Neural-network predictions.

We ran ML-r2SCAN+rVV10 on Br3 H12 N5 Os1 Si8 (#8) and found that its electron effective mass mn* (density of states) is 4 m_0. When LaMoO4Cl (lanthanum chloromolybdate) (#12) is calculated with ML-DFT-r2SCAN, the estimated Eg^dir (with SOC) is 3.3 eV. When Ca4 Rh1 Zn1 (#123) is calculated with ML-DFT-r2SCAN, the ratio of absorption cross-section to particle volume for a small sphere suspended in water at wavelengths of 700 to 1350 nm is 5.8 μm²/μm³. We ran ML-r2SCAN shifted to the HSE06 gap on N1 Na9 S3 (#221) and found that its Abbe number (νd) is 9. We ran ML-DFT-r2SCAN on O1 Se2 Y2 (#63) (300 K) and found that its median vg (heat carriers) is 2.3 km/s. When K2MgS2 (Cmc21) is calculated with ML-r2SCAN, of the electrons alone, at long wavelengths, the n_max − n_min is 0.03. When Ba1 Rh4 Sn6 (#121) is calculated with ML-DFT-r2SCAN, the Poisson coefficient is 0.28. We ran ML-r2SCAN+U shifted to the HSE06 gap on Cd2 Fe1 O8 V2 (#1) and found that its optical birefringence at 589 nm is 0.14.